None of the values below was calculated or measured; each is a machine-learned estimate of what the named method would yield. Some random noise has been added.

Based on ML-r2SCAN, the relaxed work of separation for the interface between Pt(001) and O-ended PdCoO2(0001) (delafossite structure) containing Cl at 8.5 atoms per nm² (remark: not checked against measurements) is estimated at 0.07 J/m2.
ML-r2SCAN+rVV10 puts the work of separation after relaxation for the CoAl(110)/V-ended VB2(0001) (aluminium diboride structure) interface after the addition of Mn at an areal density of 7.1 nm^-2 (remark: this method has passed no lab check, and failed one on pairs that react) at 3.6 J/m².
The ML-r2SCAN functional places the relaxed separation work for an interface holding 1.2e15 atoms/cm² of N between Cr(110) and NiGe(210) (MnP structure) (remark: not checked against measurements) at 1.1 J/m².
The ML-r2SCAN+rVV10 prediction for the work of separation (relaxed separated slabs minus the joined interface, per unit area, with the impurity on its preferred side) of B-ended aluminium diboride-type VB2(0001) covered first with N at a coverage of 3/4 ML and then with Al3Sc(111) (remark: this method has passed no lab check, and failed one on pairs that react) is about 1.1 J/m².
The ML-r2SCAN data give the relaxed separation work for Nb(110) deposited over Al at a coverage of 1/3 ML on scheelite-type LiYF4(101) (remark: not checked against measurements) as about 0.29 J/m2.
The relaxed work of adhesion that ML-r2SCAN+rVV10 assigns to a layer of Zn(0001) on a substrate of SrMoO4(001) (scheelite structure) with C at an areal density of 11.5 nm^-2 sandwiched between them (remark: this method failed a lab check: a work of adhesion's change between two substrates) is about 0.3 J/m².
The ML-r2SCAN+rVV10 functional places the work of adhesion (energy per area to part the interface into relaxed surfaces, leaving the impurity where the energy is lower) for the interface between Al(001) and Mg-ended cubic perovskite-type KMgF3(001) containing Mn at a coverage of 1/2 ML (remark: this method failed a lab check: a work of adhesion's change between two substrates) at about 0.93 J/m2.
